Estimated by a model fitted to DFT

At the ML-estimated HSE06 level, In on Hf's site next to P on Hf's site in monoclinic HfO2 in P21/c (remark: shallow levels aren't counted) shows a 0/-2 level below the conduction band minimum of 1.42 eV.
According to estimated HSE06, Ga replacing a Si atom next to Sn on the C site in 4H-SiC in P63mc (remark: shallow levels aren't counted) has a transition level below conduction band (0/-1) of 1.54 eV.